Estimates, from a fitted model

compound | ML-estimated highest Raman-active frequency [cm⁻¹]
AuC2Pt 1400
MnPS2.76Se0.24 590
Eu0.59Ba0.41O 270
Fe2AgTe2Cl15 370
I2OSb2Se (Pnma) 510
BaCl0.1N0.9FO3 1500
Ga3ISe3 320
Cr4Cs2Mo4NiO20 960
TeS2Cl6 500
Zr0.98Hf0.02O2 750
O6ReSr2W 800
CdClTe2 210
B0.96C0.04S 1100
AsF6GdO4Sn3 800
ZnSe0.65S0.35 300
Cl6K2Tc 360